Learned estimates of DFT results for real and hypothetical materials.

melt-quenched amorphous Ni0.47W0.36B0.09P0.08 by ML-r²SCAN (remark: a learned potential made the glass) -> density 13.30 g/cm3
glassy Ta0.6Y0.34Ti0.06O2.13 by ML-r²SCAN+rVV10 (remark: a learned potential made the glass) -> Young's modulus E 101 GPa
I4/mmm Ca4Sb2O(001) on Fm-3m MgS(100) by ML-r²SCAN+rVV10 with HSE06 band edges -> VBM of Ca4Sb2O relative to MgS 2.14 eV
amorphous N72Co12B16 by ML-r²SCAN (remark: a learned potential made the glass; the modulus is about 15% above a fully relaxed glass's) -> Young's modulus E 68 GPa